Machine-learning estimates, not calculations

cubic Sc2O3 (space group Ia-3), 1NN complex of one Ga atom in place of a host Sc atom with an extra Ni atom between lattice sites / ML-predicted HSE06 / neutral binding energy 0.59 eV
θ-Al2O3, 0 state of interstitially diffusing Cu / ML-predicted r2SCAN / activation energy for migration 0.17 eV
wurtzite ZnO (space group P63mc), substitutional Sb on the Zn sublattice paired with interstitial Ni / estimated HSE06 / binding energy evaluated at the conduction band's bottom 0.32 eV
wurtzite BeO, Mo_Be-Ta_Be pair / ML-HSE06 / fixed-charge binding energy (q = +1) 1.18 eV
Cu2O (space group Pn-3m), H_i-N_i pair / estimated HSE06 (remark: shallow levels aren't counted) / position of the +1/0 level above the VBM 0.18 eV
β-Si3N4 (space group P63/m), P_Si-Li_i pair / ML-HSE06 / binding energy (positive if they attract) (between neutral defects) 3.55 eV
m-HfO2, Mn on the Hf site next to an extra, interstitial Cr atom / ML-HSE06 / binding energy of the complex formed via Mn_Hf(-1) + Cr_i(+1) → Mn_Hf–Cr_i(0) 1.93 eV
bixbyite In2O3, 1NN complex of substitutional S on the O site with La on the In sublattice / ML-estimated HSE06 / defect-pair binding energy for La_In(0) + S_O(+4) → La_In–S_O(+4) 0.35 eV
hexagonal La2O3, Au_int carrying total charge +3 / ML-estimated HSE06 / kinetic barrier to long-range diffusion 1.45 eV
cubic BN, Mo on B's site next to Ta on B's site / ML-HSE06 (remark: shallow levels aren't counted) / ε(+5/+4) referenced to the valence band edge 0.11 eV
α-GaN, C_Ga-F_i pair / ML-HSE06 (remark: shallow levels aren't counted) / location of ε(+1/0) above the valence band edge 0.93 eV
quartz (SiO2) (space group P3221), extra, interstitial Cr atom beside substitutional Li on the Si sublattice / estimated HSE06 / energy lowering upon pairing, Li_Si(-3) + Cr_i(+1) → Li_Si–Cr_i(-2) 3.84 eV
rutile TiO2, first-neighbour pair formed by W occupying one Ti site and the Co_i defect / ML-predicted HSE06 (remark: shallow levels aren't counted) / transition level above valence band (+2/+1) 2.94 eV
InGaZnO4 (space group P2/m), complex of W on the In sublattice and substitutional S on the O site at nearest-neighbour separation, an ordered alloy / ML-predicted HSE06 / energy gain upon S_O(0) + W_In(+3) → S_O–W_In(+3) 0.02 eV
β-Ga2O3 (space group C2/m), substitutional Nb on the Ga site adjacent to one Ga atom in an interstitial position / ML-predicted HSE06 / binding energy of the +1 complex 0.68 eV
2H-MoS2 (space group P63/mmc), P on the S site beside an Ag_Mo substitution / ML-HSE06 / energy released by the reaction Ag_Mo(-1) + P_S(-1) → Ag_Mo–P_S(-2) 0.38 eV